A fitted model's guesses for materials that may not exist (not simulated directly)

compound, symmetry, theory, ΔHf [eV/atom]
LaGa2Fe4Si3Ge3, Amm2, ML-GGA-PBEsol, -0.42